AgCr2RhO8 (space group P21/c) | ML-DFT (r2SCAN) | hole effective mass along the c axis 4.2 m0
rhombohedral Mg₃MnAs₆Ru₃O₂₆ (space group R3̄) | ML-r²SCAN+U | hole effective mass along the c axis 11.1 m0